Crystal & Space group & System & Method & Remark & Result \\
\hline
YCu5 on ZnS(110) & - & - & ML-r2SCAN with HSE06 band edges & this method failed a lab check & electron barrier height 1.10 eV \\
cubic CuH$_{2}$ & No. 225 & (331) surface & ML-DFT-PBEsol & - & E$_{vac}$ − E$_{F}$ 4.85 eV \\
tetragonal LiPdH$_{2}$ & No. 141 & - & ML-DFT (r2SCAN) & - & shear modulus G 40.9 GPa \\
Fm-3m Pt(111) on P63/mmc Zr(0001) & - & - & ML-r2SCAN+rVV10 & this method failed a lab check & interface separation energy 5.90 J m-2 \\
monoclinic Ce$_{2}$MnSe$_{4}$ & No. 7 & - & ML-r2SCAN and r2SCAN+rVV10 & - & static ε$_{r}$ 20.4 \\
Li2SnBr6 & R-3 & - & ML-r2SCAN+rVV10 & - & hole eff. mass 2.21 m_0 \\
MgRu2Se5 & C2/m & - & ML-r2SCAN+rVV10 & - & formation energy per atom -0.58 eV atom⁻¹ \\
monoclinic BiIn$_{2}$GaSe$_{6}$ & No. 15 & - & ML-hybrid DFT (HSE06) & - & predicted band gap 1.83 eV \\
monoclinic NaLa(GeO$_{3}$)$_{2}$ & No. 15 & - & ML-DFT (r2SCAN) & - & hole eff. mass 4.8 m_0 \\
Pr2RhNb3(0001) & P63/mmc & - & ML-DFT (LDA) & - & specific surface energy 1.54 J m-2 \\
monoclinic CaNi$_{2}$O$_{4}$ & No. 13 & - & ML-r2SCAN+U and HSE06 & - & high-frequency dielectric constant 5.18 \\
non-crystalline S-Si-Te-As (27 at.% Si, 18 at.% Te and 14 at.% As, balance S) & - & - & an ML model of a learned potential & - & mass per unit volume 2.72 g/cm^3 \\
TiAl(101) bonded to TiSi(210) & - & - & ML-r2SCAN+rVV10 & this method failed a lab check & work of interfacial separation per unit area 3.11 J m-2 \\
monoclinic SnGe$_{2}$Te$_{4}$ & No. 12 & - & ML-r2SCAN+rVV10 & - & predicted band gap 0.00 eV \\
tetragonal Zn$_{3}$BeSe$_{4}$ & No. 121 & selenium interstitial migration, path: the easiest & ML-r2SCAN on a learned potential's paths & - & migration barrier 0.23 eV \\
Cs2LiTiO3 & Pnma & - & ML-DFT (r2SCAN) & - & Tr(κ$_{L}$)/3 of the isotopically pure material at 300 K (BTE, r2SCAN functional) 1.25 W m⁻¹ K⁻¹ \\
AlSb/In$_{0.6875}$Al$_{0.3125}$P$_{0.5}$As$_{0.5}$ interface on InAs(001) & - & - & ML-HSE06 with spin–orbit coupling & this method failed a lab check & CBM of In$_{0.6875}$Al$_{0.3125}$P$_{0.5}$As$_{0.5}$ relative to AlSb -0.78 eV \\
monoclinic FeS$_{2}$·2H$_{2}$O & No. 12 & - & ML-r2SCAN+U+rVV10 & - & hole eff. mass 3.11 m_0 \\
amorphous SiO2/HfO2 with an oxide layer of 75% Ti and 25% P & - & - & ML-DFT (r2SCAN) & a learned potential made the glass; this method failed a lab check; the HfO2 is largely crystalline & threshold voltage shift -0.207 V \\
monoclinic Bi$_{2}$Cu(TeO$_{3}$)$_{4}$ & No. 14 & (100) surface & ML-DFT (r2SCAN) & - & ionization potential 6.03 eV \\
P42/n Zr3Si(110) on I4/mmm Ca4Sb2O(001) & - & - & ML-r2SCAN+rVV10 & this method failed a lab check & interface separation energy 1.61 J m-2 \\
1L antimonene contacted by Cu(100) & - & - & ML-r2SCAN+rVV10 & - & W$_{ad}$ (unrelaxed) 1.25 J m-2 \\
triclinic Pb$_{4}$Nb$_{3}$O$_{10}$(PO$_{4}$) & No. 1 & - & ML-DFT (r2SCAN) & - & electron effective mass m* 1.11 m_0 \\
KAgBiBr2Cl4 & C2, monoclinic & - & ML-hybrid DFT (HSE06) & - & predicted band gap 1.28 eV \\
orthorhombic SrPt$_{5}$Ge$_{2}$ & No. 71 & (110) surface & ML-BEEF-vdW, on RPBE's structures & - & BEEF-vdW nitrogen adsorption energy E$_{ads}$ 0.84 eV \\
P6/mmm TiB2(10-12) on Pm-3m Ca3PN(100) & - & - & ML-r2SCAN+rVV10 with HSE06 band edges & this method failed a lab check & electron barrier height 0.80 eV \\
Cd4Rh6O13 & I-43m & - & ML-DFT (r2SCAN) & - & formation energy per atom -1.01 eV atom⁻¹ \\
orthorhombic KCuAlO$_{3}$ & No. 51 & - & ML-hybrid DFT (HSE06) & - & predicted band gap 3.71 eV \\
rhombohedral mercury(II) orthoarsenate & No. 166 & neutral oxygen vacancy ($\mathrm{V_{O}}$), O-rich & ML-DFT (r2SCAN) & - & formation enthalpy 1.67 eV \\
perovskite SmVO$_{3}$ & - & - & ML-r2SCAN+U & - & shear modulus G 89 GPa \\
InP/CdS$_{1-x}$Se$_{x}$ (x = 0.5625) interface on InP(001) & - & - & ML-HSE06 with spin–orbit coupling & this method failed a lab check & CBM of CdS$_{0.4375}$Se$_{0.5625}$ relative to InP -0.28 eV \\
orthorhombic RbH$_{2}$Cl$_{3}$ & No. 63 & - & ML-r2SCAN+rVV10 & - & bulk elastic modulus 13.1 GPa \\